Approximate values: calculated results with some random noise added.

We report the approximate HSE06 (VASP, unrelaxed) shift in the Schottky barrier for electrons for Se for Si in the film (site 1, with 3 Ge and 1 Si as neighbours) at a contact of amorphous Ti0.50(Si,Ge)0.50 on Si0.5Ge0.5, wide sample 1 as -0.4 eV.
For reference, the approximate r2SCAN (Ansatz, on VASP's structure, k points: 4) shift in the Schottky barrier for electrons for interstitial As in the amorphous film of an a-Ti0.50(Si,Ge)0.50/Si0.5Ge0.5 contact (site 1, 1 Ti, 3 Ge and 4 Si neighbors, sample 14) is 0.14 eV.
Approximate HSE06 (VASP, unrelaxed, k points: 2) puts the shift in the Schottky barrier for electrons for P for Si in plane 2 (site 3, with 1 Ti, 2 Ge and 2 Si as neighbours) at a contact of amorphous Ti0.62(Si,Ge)0.38 on Si0.5Ge0.5, sample 2 at about -0.28 eV.
For substitutional In on Ge site 4 of plane 3, with 2 Ge and 2 Si nearest neighbors, in sample 9 of an amorphous Ti0.50(Si,Ge)0.50 contact to Si0.5Ge0.5, the shift in the Schottky barrier for electrons expected from approximate r2SCAN (Ansatz, unrelaxed, spin orbit: False) is 0.57 eV.
The approximate HSE06 + SOC shift in the Schottky barrier for electrons for the Ga-for-Si substitution in layer 1 of a-Ti0.50Si0.50/Si interface sample 3 (site 4, NN: 4 Ti + 4 Si) is about -0.1 eV.
For a system consisting of the B-on-Si defect in atomic layer 2 (site 1, next to 4 Si atoms) of the Si/amorphous Ti0.50Si0.50 junction, sample 14, the approximate r2SCAN (VASP, unrelaxed, cells: 4, k points: 2) shift in the Schottky barrier for electrons is about 0.04 eV.
With approximate r2SCAN (Ansatz, on VASP's structure), the shift in the Schottky barrier for electrons for the As-for-Si substitution in layer 1 of a-Ti0.50Si0.50/Si interface sample 11 (site 3, NN: 6 Ti + 2 Si) is about 0.1 eV.
Approximate r2SCAN (VASP, relaxed) predicts the shift in the Schottky barrier for electrons for the Ga-on-Si defect in atomic layer 3 (site 1, next to 4 Si atoms) of the Si/amorphous Ti0.50Si0.50 junction, sample 14 to be about 0.4 eV.
System: the Al-for-Si substitution in layer 1 of a-Ti0.50Si0.50/Si interface sample 6 (site 3, NN: 4 Ti + 2 Si); functional: approximate HSE06 + SOC; shift in the Schottky barrier for electrons: about 0.03 eV.
Approximate HSE06 + SOC shift in the Schottky barrier for electrons for S for Ge in the film (site 3, with 4 Ti and 2 Si as neighbours) at a contact of amorphous Ti0.33(Si,Ge)0.67 on Si0.5Ge0.5, sample 3: about 0.38 eV.
In the approximate r2SCAN (VASP, relaxed, force limit: 0.01, k points: 4, spin orbit: False) description of P for Si in plane 5 (site 1, with 4 Si as neighbours) at a contact of amorphous Hf0.50Si0.50 on Si, sample 2, the shift in the Schottky barrier for electrons is about -0.60 eV.
Entry for substitutional P on Ge site 3 of plane 4, with 1 Ge and 3 Si nearest neighbors, in sample 2 of an amorphous Ti0.50(Si,Ge)0.50 contact to Si0.5Ge0.5: approximate HSE06 + SOC shift in the Schottky barrier for electrons = about -0.6 eV.
